potassium metatitanate in Pnma, orthorhombic
functional: an ML model of an optimally tuned hybrid with spin-orbit coupling
estimated energy gap: 6.79 eV

BaLa2Th3 in P4/mmm, tetragonal
functional: ML-DFT-HSE06
estimated energy gap: 0.00 eV

K12Rb6ZnCd2O12 in C2/c, monoclinic
functional: ML-DFT-HSE06
estimated energy gap: 2.62 eV

Sm2AgTe in R3m, rhombohedral
functional: ML-DFT-HSE06
remark: 4f levels left out
estimated energy gap: 0.00 eV

SrTh3Si4Pd4 in P-1
functional: ML-DFT-HSE06
estimated energy gap: 0.00 eV

GaFe2Ni12Au3 in C2/m
functional: ML-DFT-HSE06
estimated energy gap: 0.00 eV

Lu3GaSe2 in I4/mmm, tetragonal
functional: ML-DFT-HSE06
estimated energy gap: 0.00 eV

Ba2InAs2F in I-42d, tetragonal
functional: ML-DFT-HSE06
estimated energy gap: 1.52 eV

C2H14F4O5SHf in P-1
functional: ML-DFT-HSE06
estimated energy gap: 6.97 eV

C2H3F2NO in P21/c
functional: ML-DFT-HSE06
estimated energy gap: 6.23 eV

Sb6P8SeO28 in Pna21, orthorhombic
functional: ML-DFT-HSE06
estimated energy gap: 4.77 eV

ZnGaSbPo in R3m
functional: ML-HSE06+D3
estimated energy gap: 0.16 eV

CaNiP2O7 in P21/c
functional: ML-DFT-HSE06
estimated energy gap: 5.55 eV

Ba3Al7Te3PO22 in P-1, triclinic
functional: ML-DFT-HSE06
estimated energy gap: 4.83 eV

Ca3Ni2N2 in Cmmm, orthorhombic
functional: ML-DFT-HSE06
estimated energy gap: 0.00 eV

Y2HfGeTe6 in C2/m
functional: ML-DFT-HSE06
estimated energy gap: 1.18 eV

KBiSn2O6 in C2/c, monoclinic
functional: ML-DFT-HSE06
estimated energy gap: 3.61 eV

BaHf4N6 in C2/m
functional: ML-DFT-HSE06
estimated energy gap: 2.16 eV

LiYMo6S8 in P-1, triclinic
functional: ML-HSE06 with spin-orbit coupling
estimated energy gap: 1.72 eV

CdFeBO4 in P21
functional: ML-DD-RSH-CAM
estimated energy gap: 5.26 eV

Tl4AgF5 in C2/m, monoclinic
functional: ML-DFT-HSE06
estimated energy gap: 2.96 eV

KMgBeSbTe in Pnma, orthorhombic
functional: ML-HSE06+D3
estimated energy gap: 1.77 eV

Na3Cu2IO6 in C2/m
functional: ML-DFT-HSE06
estimated energy gap: 2.71 eV

YTl5In2I10 in C2/m, monoclinic
functional: ML-DFT-HSE06
estimated energy gap: 2.49 eV

EuGeSe2 in R3m, rhombohedral
functional: ML-DFT-HSE06
estimated energy gap: 0.59 eV

MgSc2O4 in P3m1
functional: ML-DFT-HSE06
estimated energy gap: 5.47 eV

Pd2InBi in P4/mmm, tetragonal
functional: ML-DFT-HSE06
estimated energy gap: 0.00 eV

MgAl2O(BO3)2 in R-3c, rhombohedral
functional: ML-DFT-HSE06
estimated energy gap: 6.64 eV

Ca2Mg2Nb4S7O7 in C2/c
functional: ML-DFT-HSE06
estimated energy gap: 2.40 eV

Pr3YO6 in Ia-3, cubic
functional: ML-GW (G0W0@r2SCAN)
remark: 4f levels left out
estimated energy gap: 5.25 eV

Mg3BeZn9Te12S2 in Cc, monoclinic
functional: ML-DD-RSH-CAM with spin-orbit coupling
estimated energy gap: 2.16 eV

BAlN2 in P-4m2, tetragonal
functional: ML-DFT-HSE06
estimated energy gap: 4.36 eV